Estimates for ideal, clean interfaces

At the surrogate r2SCAN+rVV10 level, Fm-3m HfB12(100) on top of Cmcm Gd3NbO7(010) (remark: this method failed a lab check: work of separation) shows an ideal work of separation (W_sep) of 1.3 J/m².
At the surrogate r2SCAN+rVV10 level, Pm-3m AuZn(111) on top of Fm-3m KF(100) (remark: this method failed a lab check: work of separation) shows an ideal work of separation (W_sep) of 0.5 J/m².
At the surrogate r2SCAN+rVV10 level, R-3m Pt2Te3(0001) on top of Im-3m V(110) shows an ideal work of separation (W_sep) of 2.2 J/m².
At the surrogate r2SCAN+rVV10 level, Pmmn Cu3Al(100) on Pm-3m Ni3Ge(110) shows an ideal work of separation (W_sep) of 3.8 J/m².
According to surrogate r2SCAN+rVV10, P4/nmm WO3(001) on top of I-4 Cu2ZnSnS4(001) has an ideal work of separation (W_sep) of 0.6 J/m².
At the surrogate r2SCAN+rVV10 level, I4/mmm TaNi2(001) on P6322 Ni3N(0001) shows an ideal work of separation (W_sep) of 4.6 J/m².
According to surrogate r2SCAN+rVV10, P6_3/mmc Ta2AlC(0001) on top of I4/mmm MoSi2(110) has an ideal work of separation (W_sep) of 5 J/m².
At the surrogate r2SCAN+rVV10 level, Fm-3m LaMg3(111) on top of Pm-3m MgPd(100) shows an ideal work of separation (W_sep) of 3.1 J/m².
According to surrogate r2SCAN+rVV10, F-43m CuCl(110) on top of R-3m Bi2Te2Se(0001) has an ideal work of separation (W_sep) of 0.3 J/m².
According to surrogate r2SCAN+rVV10, Fm-3m AgCl(100) on top of I-42m Cu2CdGeTe4(001) has an ideal work of separation (W_sep) of 0.5 J/m².
At the surrogate r2SCAN+rVV10 level, Pnma BaBr2(100) on top of Pnma Ca2Ge(011) shows an ideal work of separation (W_sep) of 0.5 J/m².
According to surrogate r2SCAN+rVV10, Pnma Cr3C2(100) on top of R-3m Bi4Se3(0001) has an ideal work of separation (W_sep) of 2.4 J/m².
At the surrogate r2SCAN+rVV10 level, P6_3/mmc Ti(10-10) on top of P6/mmm YCu5(10-10) shows an ideal work of separation (W_sep) of 3.5 J/m².
At the surrogate r2SCAN+rVV10 level, P6_3/mmc V2AlC(0001) on top of I4/mcm Ta2Ni(101) shows an ideal work of separation (W_sep) of 5.2 J/m².
At the surrogate r2SCAN+rVV10 level, R-3 ZnPdF6(0001) on top of Pnma PbBr2(001) shows an ideal work of separation (W_sep) of 0.8 J/m².
At the surrogate r2SCAN+rVV10 level, P4_2/nmc Nb4O5(101) on top of P6/mmm SrPd5(10-10) shows an ideal work of separation (W_sep) of 2.8 J/m².